Machine-learning estimates, not calculations

* Mg(10-10) with a Cr(110) overlayer: estimated r²SCAN+rVV10 work per unit area to separate the interface into two free surfaces 2.44 J/m^2
* LiBr(100) with a SrMoO4(001) overlayer: estimated r²SCAN+rVV10 work per unit area to separate the interface into two free surfaces 0.73 J/m^2
* ZnSiN2(100) with an InS(101) overlayer: estimated r²SCAN+rVV10 work per unit area to separate the interface into two free surfaces 1.5 J/m^2
* Nb2Se(100) with a PrH2(111) overlayer: estimated r²SCAN+rVV10 work per unit area to separate the interface into two free surfaces 1.56 J/m^2
* ZrS3(001) with a Ti6Ge5(110) overlayer: estimated r²SCAN+rVV10 (remark: this method failed a lab check: work of separation) work per unit area to separate the interface into two free surfaces 2.05 J/m^2
* Ca(001) on ilmenite-type ZnTiO3(10−14): estimated r²SCAN+rVV10 (remark: this method failed a lab check: a work of adhesion's change between two substrates) reversible work per unit area to separate the interface into two free surfaces 2.1 J/m^2
* PrCd(100) with a Pd(111) overlayer: estimated r²SCAN+rVV10 work per unit area to separate the interface into two free surfaces 4.17 J/m^2
* Os(0001) on MnP-type PtSi(210): estimated r²SCAN+rVV10 (remark: this method has passed no lab check, and failed one on pairs that react) reversible work per unit area to separate the interface into two free surfaces 3.67 J/m^2
* PtSn2(110) with a ZrTe(10-11) overlayer: estimated r²SCAN+rVV10 work per unit area to separate the interface into two free surfaces 1.85 J/m^2
* Ag(111) with a WP2(021) overlayer: estimated r²SCAN+rVV10 work per unit area to separate the interface into two free surfaces 1.55 J/m^2
* Pnma SrRuO3(010) on P4/nmm LiOH(001): estimated r²SCAN+rVV10 (remark: this method failed a lab check: work of separation) work per unit area to separate the interface into two free surfaces 0.84 J/m^2
* Fm-3m LaH2(110) on I-43d Cu15Si4(110): estimated r²SCAN+rVV10 work per unit area to separate the interface into two free surfaces 1.9 J/m^2